Estimates, from a fitted model

Columns: ML-estimated average atomic volume [Å³]; ML-estimated melting point [K]; ML-estimated highest Raman-active frequency [cm⁻¹]
orthorhombic CuH3O7SSm (space group Pnma) = 10.56 950 2900
AsBC2H9 = 10.13 370 3200
dysprosium manganese platinum oxide DyMn2Pt2O5 = 12.44 1800 630
LuIn11 = 25.3 590 150
FeTl2S2O14H12 = 11.06 560 3100
Y-Zn-Ag compound YZnAg = 21.0 1200 180
Hg3PBrO4 = 16.96 840 960
O2SeS2Cl2 = 22.8 310 960
CoNiSn4 = 19.07 990 220
Mn0.25C5.75H8O3N2 = 9.68 480 3300
tetragonal MgSi2HgAs4 (space group I-4) = 23.2 1100 410
Sr2Pr0.75La0.25Cu2BO7 = 12.79 1700 1000
KGdH2S2O9 = 12.39 910 1900
K2NaO4V = 16.27 1200 870
AlFe2Sn = 14.06 1400 330
Sn3CrC8S7O5 = 21.6 680 1700